Estimated by a model fitted to DFT

With ML-HSE06 hybrid DFT, we obtain for the W_Zr–La_Zr center in monoclinic O₂Zr [P2₁/c] a binding energy Eb (positive if bound) for La_Zr′ + W_Zr× → (La_Zr–W_Zr)′ of 0.18 eV.